Learned estimates of DFT results (not first-principles results).

Task: estimate the ML-PBEsol result for HfMg (201) in #53.
Answer: workfunction 3.8 eV

Q: What does ML-r2SCAN give for the (101) surface of V2CrRh in P4/mmm?
A: The workfunction is 4.0 eV.

Task: estimate the ML-r2SCAN result for FeCu6Pt6Au24 (101) in #139.
Answer: workfunction 5.1 eV

Task: estimate the ML-r2SCAN result for Ta6Nb5Sn (100) in #71.
Answer: workfunction 4.6 eV